Neural-network predictions

compound, space group, theory, sum of IR intensities [km/mol]
cubic Ni₂ScTaO₆, No. 225, ML-r2SCAN, 10546
trigonal Pb₅Bi₂Se₂S₆, No. 164, ML-r2SCAN+rVV10 and r2SCAN, 12122
triclinic Nb₂GaCrO₆, No. 1, ML-r2SCAN+U and HSE06, 11029
trigonal BaCa(CO₃)₂ (barium calcium carbonate), No. 150, ML-r2SCAN, 7311
monoclinic Ba₇SrMn₁₀O₂₅, No. 15, ML-r2SCAN+U and HSE06, 30073
trigonal MgCdGa₂Se₂S₃, No. 164, ML-r2SCAN+rVV10 and r2SCAN, 2754
tetragonal Ag₄ZrTe₄, No. 121, ML-r2SCAN+rVV10 and r2SCAN, 436
La8Ag8Te9Se4O3, P-1, ML-r2SCAN+rVV10 and r2SCAN, 8638
hexagonal SrHfSi₃O₉, No. 188, ML-r2SCAN, 11346
orthorhombic Pr₃Ga₈N₃O₂₂, No. 54, ML-r2SCAN, 23829
SiSn8Ge3Se16, P21/c, ML-r2SCAN+rVV10 and r2SCAN, 6878
monoclinic FrAlSeS, No. 9, ML-r2SCAN, 1077
monoclinic MnBF₅, No. 14, ML-r2SCAN, 2707
trigonal Rb₂SnAs₂S₆, No. 156, ML-r2SCAN+rVV10 and r2SCAN, 2866
tetragonal YSeF (yttrium fluoroselenide), No. 129, ML-r2SCAN, 1177
hexagonal Ni₃(BO₃)(OH)₃, No. 176, ML-r2SCAN, 7241
monoclinic Lu₆Y₄Te₁₅, No. 12, ML-r2SCAN and PBEsol+U, 5235
monoclinic OPN₃, No. 4, ML-r2SCAN, 6028
Sr5Ti2N6, C2/c, ML-r2SCAN, 14331
orthorhombic K₃Ca₄MgH₁₃, No. 36, ML-r2SCAN, 32181
triclinic IrSi₂₉N₄₀, No. 1, ML-r2SCAN, 43697
orthorhombic CaCuV₂O₇, No. 62, ML-r2SCAN and HSE06, 9701
orthorhombic Na₂C₃O₃N₃H, No. 63, ML-r2SCAN, 8202
MoO2F2, Pmc21, ML-r2SCAN+rVV10 and r2SCAN, 4154